These calculated values have been blurred a little, so none is exact

| formula | symmetry | case | theory | remark | result |
|---|---|---|---|---|---|
| CdTe | F-43m | Cu atom at an interstitial site, q = +1, zinc-blende | approximate HSE06 | - | energy barrier for diffusion (excluding formation) (in all three dimensions) 0.24 eV |
| monoclinic HfO2 | - | Si_Hf-Ti_Hf pair | approximate HSE06 | the host may rearrange around Si_Hf–Ti_Hf(+2) | association energy for Si_Hf(+1) + Ti_Hf(+1) → Si_Hf–Ti_Hf(+2) 0.57 eV |
| β-Si3N4 | - | Mg on the Si site | approximate HSE06 | - | ε(-1/-2) − E_V 1.17 eV |
| monoclinic Ga2O3 | - | 1NN complex of Hf substituting for Ga with a single S atom replacing O | approximate HSE06 | - | neutral binding energy -0.99 eV |
| zinc-blende GaAs | - | nearest-neighbor pair of silicon substituting for arsenic and copper at a gallium site | approximate HSE06 | Cu_Ga–Si_As can rearrange into a lower defect | complex binding energy for total charge -1 0.92 eV |
| HfZrO4 | Pc | Sr_Hf substitutional defect and one Sr atom in place of a host Hf atom on neighbouring sites, an ordered alloy | approximate HSE06 | the host may rearrange around Sr_Hf–Sr_Hf(+1); a lower state of Sr_Hf–Sr_Hf(+1) may be missing; the host may rearrange around Sr_Hf(+2) | binding energy evaluated at the host's own trapped hole's level -0.03 eV |
| 4H-SiC | - | extra C atom between lattice sites paired with one C atom in place of a host Si atom at nearest-neighbour distance | approximate HSE06 | - | stabilization energy of the pair in C_Si(0) + C_i(-1) → C_Si–C_i(-1) 3.43 eV |
| wurtzite AlN | - | extra, interstitial H atom beside a Zr_Al substitution | approximate HSE06 | - | depth of the 0/-1 level below the CBM 0.41 eV |
| InP | F-43m | Mo migration by the interstitial mechanism, zinc-blende, charge +1, unpaired electrons: 5 | approximate HSE06 | The test that the top is a first-order saddle didn't settle | hopping barrier for long-range diffusion (in all three dimensions) 0.6 eV |
| In0.5Ga0.5As, with In and Ga in alternate (001) planes (the real alloy is mostly random) | - | Sn occupying one In site as a nearest neighbour of a vacant In site | approximate HSE06 | Sn_In–v_In can rearrange into a lower defect; v_In can rearrange into a lower defect | binding energy with the Fermi level at mid-gap 0.77 eV |
| bixbyite In2O3 | - | C on O's site next to Mg on In's site | approximate HSE06 | C_O–Mg_In(+3) has rearranged away from the named sites | binding energy for all-neutral constituents 3.6 eV |
| C | Fd-3m | Sn on the C sublattice adjacent to the S-on-C substitution | approximate HSE06 | S_C–Sn_C(-1) has rearranged away from the named sites; the host may rearrange around S_C–Sn_C(-1); S_C–Sn_C(-1) may not be converged | energy gain upon S_C(-1) + Sn_C(0) → S_C–Sn_C(-1) 1.81 eV |
| LaAlO3 | R-3c | Cu migration by the interstitial mechanism, rhombohedral, charge +2, unpaired electrons: 1 | approximate r2SCAN | - | long-range migration barrier (in all three dimensions) 1.91 eV |
| monoclinic ZrO2 | - | N_O-Nb_Zr pair | approximate HSE06 | - | ε(+3/0) referenced to the valence band edge 1.58 eV |
| B1 MgO | - | Li_Mg-V_O pair | approximate HSE06 | - | thermodynamic +1/0 level above the valence band 3.4 eV |
| rutile GeO2 | P42/mnm | Ga on Ge's site next to Ga on Ge's site | approximate HSE06 | - | pair binding energy at total charge -2 -0.26 eV |
| zinc-blende AlAs | - | As-site P with an adjacent As vacancy carrying total charge +1 | approximate r2SCAN | The lowest form's or the saddle's largest moves, in the smaller cell and then in HSE06, add up to over 0.8 Å, so HSE06's value is less sure | migration enthalpy (in all three dimensions) 2.36 eV |
| 2H-WSe2 | - | Re occupying one W site next to the V_Se defect | approximate HSE06 | the donor level of Re_W is probably too deep | pair binding energy at total charge -1 1.15 eV |
| θ-Al2O3 | - | substitutional hafnium on the aluminum sublattice paired with substitutional hafnium on the aluminum sublattice | approximate HSE06 | - | +1/0 charge-state transition energy above the VBM 5.15 eV |
| SiO2 | - | Sb(i) carrying total charge +3, α-quartz | approximate r2SCAN | The lowest form's or the saddle's largest moves, in the smaller cell and then in HSE06, add up to over 0.8 Å, so HSE06's value is less sure | migration energy (along [0 0 1]) 0.77 eV |
| rutile SnO2 | P42/mnm | single Sn vacancy immediately neighbouring one Ta atom in place of a host Sn atom | approximate HSE06 | Ta_Sn–v_Sn(+1) can rearrange into a lower defect; the host may rearrange around Ta_Sn–v_Sn(+1); Ta_Sn–v_Sn can rearrange into a lower defect; v_Sn(0) can rearrange into a lower defect; the host may rearrange around v_Sn(0); v_Sn can rearrange into a lower defect | stabilization energy of the pair in Ta_Sn(+1) + v_Sn(0) → Ta_Sn–v_Sn(+1) 1.24 eV |
| hexagonal La2O3 | P-3m1 | Hf occupying one La site and interstitial H side by side | approximate HSE06 | - | energy lowering upon pairing, Hf_La(+1) + H_i(-1) → Hf_La–H_i(0) 0.67 eV |
| bixbyite Y2O3 | - | Al_Y-Hf_Y complex | approximate HSE06 | - | transition level above valence band (+1/0) 5.2 eV |
| HfSiO4 | I41/amd | first-neighbour pair formed by one F atom in place of a host O atom and N substituting for O | approximate HSE06 | the host may rearrange around F_O–N_O(-2) | energy of the 0/-2 transition below the conduction band bottom 1.22 eV |